Learned estimates of DFT results (not calculations).

1. tetragonal Al2Cu2Pr [I4/mmm, no. 139]: ML-DFT (r2SCAN) elastic stiffness C44 59.1 GPa
2. SrSeO4 [Pnnm]: ML-DFT (r2SCAN) ρ$_{calc}$ 4.17 g/cm^3
3. Ta$_3$TiS$_8$ [Pm, no. 6]: ML-r2SCAN+rVV10 N(E$_F$) 0.386 per eV per atom
4. SrAl$_{12}$Zn$_6$ [Im$\bar{3}$, no. 204]: ML-DFT (r2SCAN) L* value 90.8